In place of calculations or measurements, all entries below give a machine-learned model's estimate of what the named method would yield. Some random noise has been added.

Applied to W(110) on rock salt-type TaN(110) with 7.3 atoms of Cr per square nanometre between them (remark: this method has passed no lab check, and failed one on pairs that react), ML-r²SCAN+rVV10 gives the film-substrate work of separation (including relaxation, with the impurity remaining on the surface where it is more stable) as 5.8 J/m2.
The ML-r²SCAN+rVV10 work of separation (relaxed separated slabs minus the joined interface, per unit area, with the impurity on its preferred side) for Au(001)/MgGa2O4(001) with an amount of S equivalent to 1.12 ML between film and substrate (remark: this method failed a lab check: a work of adhesion's change between two substrates) is 0.34 J/m2.
With ML-r²SCAN+rVV10, the film-substrate work of separation (including relaxation, with the impurity remaining on the surface where it is more stable) for the Cu(111)/TiN(001) interface after the addition of an amount of O equivalent to 0.38 ML (remark: this method has passed no lab check, and failed one on pairs that react) is 2.2 J/m2.
Going by ML-r²SCAN+rVV10, the relaxed separation energy per unit area for an interface holding 3.4 atoms of S per square nanometre between Ni(111) and ZrSiO4(101) (remark: this method failed a lab check: a work of adhesion's change between two substrates) should be 0.60 J/m2.
In the case of Pd(111) in contact with polar orthorhombic hafnia-type ZrO2(110) across an interface containing 8.1e14 atoms/cm² of N (remark: not checked against measurements), the relaxed film-substrate work of separation from ML-r²SCAN is 0.4 J/m2.
If you need the interfacial work of separation for Ag(111)/Ti5Si3(10-10) with B at an areal density of 12.5 nm^-2 between film and substrate (remark: not checked against measurements), ML-r²SCAN gives 1.6 J/m2.
Turning to the Cd(0001)/LiNbO3(11-20) interface after the addition of C at an areal density of 12.2 nm^-2 (remark: this method failed a lab check: a work of adhesion's change between two substrates), the ML-r²SCAN+rVV10 interfacial work of separation (both surfaces relaxed, impurity retained by the one that binds it more strongly) amounts to 0.5 J/m2.
Property: relaxed work of separation (impurity left on the energetically preferred surface); system: a film of Tl(0001) on W2C(111) with H impurities at 8.2e14 cm⁻² at the interface (remark: not checked against measurements); ML-r²SCAN value: 0.8 J/m2.
For the K(110)/MoC(10-11) interface after the addition of S at a coverage of 1.67 ML (remark: not checked against measurements), ML-r²SCAN gives the interfacial work of separation (both surfaces relaxed, impurity retained by the one that binds it more strongly) as 1.7 J/m2.
When the interface between Fe(110) and WO3(001) containing 7.4e14 O atoms per square centimetre (remark: this method failed a lab check: a work of adhesion's change between two substrates) is treated with ML-r²SCAN+rVV10, the relaxed interfacial work of separation is 0.7 J/m2.
ML-r²SCAN+rVV10 | the interface between Cr(110) and NaF(001) containing F at 0.50 monolayer coverage (remark: this method failed a lab check: a work of adhesion's change between two substrates) | work of separation (relaxed, with the impurity staying on whichever surface gives the lower energy) | 0.30 J/m2
Result for the Tl(0001)/BaWO4(001) interface after the addition of 1.08 ML of Cl (remark: not checked against measurements), ML-r²SCAN level, relaxed work of separation: 0.04 J/m2.
